Estimated by a model fitted to DFT

| Crystal | Symmetry | Case | Method | Result |
|---|---|---|---|---|
| hexagonal lanthanum sesquioxide | P-3m1, trigonal | Cd(La)–C(La) complex | ML-estimated HSE06 | binding energy (isolated defects minus complex) for (C(La)-Cd(La))^•••• from C(La)^••• + Cd(La)^• 0.72 eV |
| monoclinic zirconium(IV) oxide | - | Cr(i)–Y(Zr) complex | ML-HSE06 | binding energy (isolated defects minus complex) for neutral pair from neutral constituents 3.87 eV |
| zincite (zinc monoxide) | - | Co(i)–Ga(Zn) complex | ML-HSE06 | binding energy (isolated defects minus complex) for neutral pair from neutral constituents -0.65 eV |
| sinoite (disilicon dinitride oxide) | - | P(N)–As(N) complex | estimated HSE06 | binding energy (isolated defects minus complex) for (As(N)-P(N))^• from As(N)^• + P(N)^× 0.57 eV |
| diamond-cubic Ge | Fd-3m | As on Ge's site next to Pt on Ge's site | surrogate HSE06 | binding energy (isolated defects minus complex) for (As(Ge)-Pt(Ge))^• from As(Ge)^• + Pt(Ge)^× 0.41 eV |
| ZrSiO4 | I41/amd | Sn on Zr's site next to W on Zr's site | estimated HSE06 | binding energy (isolated defects minus complex) for (Sn(Zr)-W(Zr))^• from Sn(Zr)^× + W(Zr)^• 0.03 eV |
| bixbyite diindium trioxide | - | H(i)–Ca(In) complex | ML-predicted HSE06 | binding energy (isolated defects minus complex) for (Ca(In)-H(i))^• from Ca(In)^× + H(i)^• 0.46 eV |
| HfZrO4 | Pc | Be on Hf's site next to a vacancy of O, an ordered alloy | ML-estimated HSE06 | binding energy (isolated defects minus complex) for (Be(Hf)-V(O))′′ from Be(Hf)′′ + V(O)^× 0.3 eV |
| C (carbon) | Fd-3m, cubic | Ga(C)–Al(C) complex | ML-predicted HSE06 | binding energy (isolated defects minus complex) for (Al(C)-Ga(C))^• from Al(C)^• + Ga(C)^× 3.54 eV |
| InGaZnO4 (indium gallium zinc oxide) | P2/m, monoclinic | Li(Zn)–Ca(Ga) complex, modeled as an ordered alloy | ML-estimated HSE06 | binding energy (isolated defects minus complex) for (Ca(Ga)-Li(Zn))^× from Ca(Ga)^× + Li(Zn)^× 0.47 eV |
| β-gallium sesquioxide | C2/m, monoclinic | In(Ga)–As(O) complex | ML-HSE06 | binding energy (isolated defects minus complex) for Fermi level at the host's own trapped hole's level -0.15 eV |
| alpha-aluminum(III) oxide | R-3c, rhombohedral | Cl(O)–As(O) complex | ML-predicted HSE06 | binding energy (isolated defects minus complex) for (As(O)-Cl(O))^••••• from As(O)^•••• + Cl(O)^• -0.74 eV |
| beta-trisilicon tetranitride | - | H(i)–Zr(Si) complex | ML-HSE06 | binding energy (isolated defects minus complex) for (Zr(Si)-H(i))′′ from Zr(Si)′ + H(i)′ 0.25 eV |
| MgO | Fm-3m | I on O's site next to interstitial Be | ML-predicted HSE06 | binding energy (isolated defects minus complex) for (I(O)-Be(i))′ from I(O)′ + Be(i)^× 0.82 eV |
| zinc-blende gallium monophosphide | F-43m, cubic | Ca(Ga)–C(P) complex | ML-HSE06 | binding energy (isolated defects minus complex) for n-type limit, E_F = E_c -0.28 eV |
| h-boron nitride | P63/mmc, hexagonal | Mn(i)–C(B) complex | surrogate HSE06 | binding energy (isolated defects minus complex) for neutral pair from neutral constituents 1.79 eV |
| alpha-gallium mononitride | - | K(i)–Ga(i) complex | estimated HSE06 | binding energy (isolated defects minus complex) for E_F = E_v + E_g/2 -0.94 eV |
| 4H-SiC | P63mc | vanadium (V, which isn't a vacancy) on C's site next to vanadium (V, which isn't a vacancy) on Si's site | ML-HSE06 | binding energy (isolated defects minus complex) for neutral pair from neutral constituents 1.58 eV |
| monoclinic HfO2 | P21/c | vacancy of O next to interstitial Li | surrogate HSE06 | binding energy (isolated defects minus complex) for (V(O)-Li(i))^× from V(O)′ + Li(i)^• 1.24 eV |
| 2H-moly disulfide | P63/mmc, hexagonal | K(i)–Cl(i) complex | estimated HSE06 | binding energy (isolated defects minus complex) for p-type limit, E_F = E_v -0.13 eV |
| fluorite calcium difluoride | - | Sr(Ca)–C(F) complex | ML-estimated HSE06 | binding energy (isolated defects minus complex) for neutral pair from neutral constituents 0.38 eV |
| ZB gallium monoarsenide | - | Ti(Ga)–Be(Ga) complex | surrogate HSE06 | binding energy (isolated defects minus complex) for E_F = E_v + E_g/2 0.28 eV |
| 2H-tungsten(IV) sulfide | - | O(i)–F(i) complex | estimated HSE06 | binding energy (isolated defects minus complex) for (F(i)-O(i))′ from F(i)′ + O(i)^× 0.37 eV |
| zinc-blende indium monophosphide | - | Co(i)–W(In) complex | estimated HSE06 | binding energy (isolated defects minus complex) for (W(In)-Co(i))^••• from W(In)^•• + Co(i)^• -0.59 eV |
| CuAu-I ordered As2GaIn | P-4m2, tetragonal | Mn(i)–In(i) complex, modeled as an ordered alloy | ML-estimated HSE06 | binding energy (isolated defects minus complex) for (In(i)-Mn(i))^× from In(i)^• + Mn(i)^× + e⁻ 0.51 eV |
| cubic BAs | F-43m | I on As's site next to N on As's site | ML-HSE06 | binding energy (isolated defects minus complex) for (I(As)-N(As))^•• from I(As)^•• + N(As)^× 0.28 eV |
| wurtzite AlN | P63mc | Mn on Al's site next to Ti on Al's site | estimated HSE06 | binding energy (isolated defects minus complex) for (Mn(Al)-Ti(Al))^•• from Mn(Al)^• + Ti(Al)^• -0.42 eV |
| α-quartz silicon(IV) oxide | - | Na(i)–Cr(i) complex | estimated HSE06 | binding energy (isolated defects minus complex) for (Cr(i)-Na(i))^• from Cr(i)^× + Na(i)^• 0.44 eV |
| cubic scandium sesquioxide | - | N(O)–Ca(Sc) complex | ML-HSE06 | binding energy (isolated defects minus complex) for (Ca(Sc)-N(O))′′ from Ca(Sc)′ + N(O)′ -0.47 eV |
| alpha-quartz germanium(IV) oxide | - | Cl(i)–Al(Ge) complex | ML-estimated HSE06 | binding energy (isolated defects minus complex) for E_F = E_v + E_g/2 1.62 eV |
| c-elemental silicon | - | Se(Si)–Ga(Si) complex | ML-predicted HSE06 | binding energy (isolated defects minus complex) for (Ga(Si)-Se(Si))^• from Ga(Si)′ + Se(Si)^•• 1.41 eV |
| zinc-blende GeSi | - | Ni(i)–Sb(Si) complex, modeled as an ordered alloy | ML-predicted HSE06 | binding energy (isolated defects minus complex) for neutral pair from neutral constituents 0 eV |